{"compound": "Al3In3SiGeC8", "space_group": "P-43m, cubic", "method": "ML-DFT (r2SCAN)", "predicted Eg [eV]": 0.69}